Estimates for ideal, clean interfaces

cubic Ni(100)/tetragonal TiSb₂(110) interface
functional: estimated r2SCAN+rVV10
interface separation energy: 3.35 J/m^2